tetragonal Hf4Rh3K [I4/mmm, no. 139]
functional: ML-r²SCAN
intraband plasma frequency: 3.22 eV

cubic Zn5InPdPt6 [Fm-3m, no. 225]
functional: ML-r²SCAN
heat of formation: -0.54 eV/atom

trigonal Rb2BaO2 [P-3m1, no. 164], (10-10) facet
functional: ML-r2SCAN+rVV10
ionization potential (IP): 1.71 eV

PtTe/ML GaSe
functional: ML-r2SCAN+rVV10
work per unit area to rigidly separate the interface: 0.28 J m-2

ZnxCd1−xSe (x = 0.3125)/Zn0.25Cd0.4375Mg0.3125Se heterojunction, strained to Zn0.5Mg0.5Se (001)
functional: ML-HSE06+SOC
remark: this method failed a lab check
CBO (Zn0.25Cd0.4375Mg0.3125Se relative to Zn0.3125Cd0.6875Se): 0.32 eV

monoclinic CaBi2ZrS6 [C2, no. 5], H_{i} center
functional: ML-r2SCAN+rVV10 with HSE06 band edges
remark: further charges may be stable
E(+/0) - E_VBM: 1.87 eV

triclinic Au18H16K2 [P-1, no. 2]
functional: ML-HSE06
estimated electronic band gap: 0.08 eV

V4InC2S [P-6m2], In migration by the vacancy mechanism, charge: 3, path: the easiest
functional: ML-HSE06 on a learned potential's paths
migration energy barrier: 0.63 eV

Rb4ThMo4O16 [C2/c], Tm on Th's site, in the growth that favours it most
functional: ML-r2SCAN with HSE06 band edges
remark: further charges may be stable
defect formation energy with E_F halfway between the VBM and CBM: 0.68 eV

PuTh3Al2W6 [R3]
functional: ML-r²SCAN
heat of formation: 0.02 eV/atom

Ru(10-10)/ML PtSe2
functional: ML-r2SCAN+rVV10
work per unit area to rigidly separate the interface: 2.58 J m-2

tetragonal Sc4Tl2Te [I4_1/amd, no. 141], neutral V_{Tl} center, Tl-rich
functional: ML-r²SCAN
ΔE_f: 2.30 eV

tetragonal niobium oxyphosphate (NbO(PO4)) [P4/n, no. 85], at 300 K
functional: ML-r²SCAN
lattice thermal conductivity without isotope scattering: 9.7 W/mK

monoclinic Ra2Fe11Ge2O22 [Cm, no. 8]
functional: ML-HSE06
estimated electronic band gap: 1.54 eV

rhombohedral La4GdY3O12 [R3, no. 146]
functional: ML-GW (G₀W₀@r2SCAN)
estimated electronic band gap: 6.25 eV

In0.875Al0.125As0.125P0.875/InAs1−xPx (x = 0.5625) heterojunction, strained to AlSb (001)
functional: ML-HSE06+SOC
remark: this method failed a lab check
CBO (InAs0.4375P0.5625 relative to In0.875Al0.125As0.125P0.875): -0.27 eV

Cu3VSe4(110) (P-43m) covered by MnAl(201) (P4/mmm), coincidence cell 2
functional: ML-r2SCAN+rVV10
remark: this method failed a lab check
work of separation: 1.49 J m-2

monoclinic Li2PbZrO4 [P2_1, no. 4]
functional: ML-r²SCAN
effective hole mass: 1.12 m₀

iridium in molybdenum at 750 K
functional: ML-r²SCAN
intergranular segregation free energy: -1.25 eV

tetragonal Rb2BaBi2O7 [I4/mmm, no. 139], (107) facet
functional: ML-r²SCAN
surface formation energy: 0.68 J m-2

HfSrSiTiOx glass (Hf:Sr:Si:Ti = 50:25:18:7)
functional: ML-r2SCAN with HSE06's shift
remark: a learned potential made the glass; this method failed a lab check
estimated E_Tauc: 4.70 eV

Sn [I41/amd], dilute Ba solute
functional: ML-r²SCAN
enthalpy of solution from the pure element: -1.16 eV

In0.875Ga0.125As/In0.25Al0.75As0.25Sb0.75 on GaSb(110)
functional: ML-HSE06+SOC
remark: this method failed a lab check
CBO (In0.25Al0.75As0.25Sb0.75 relative to In0.875Ga0.125As): 1.44 eV

tetragonal CZTS (Cu2ZnSnS4) [I-4, no. 82], vanadium incorporated on the Zn sublattice, in the growth that favours it most
functional: ML-r2SCAN with HSE06 band edges
remark: further charges may be stable
defect formation energy with E_F halfway between the VBM and CBM: 0.96 eV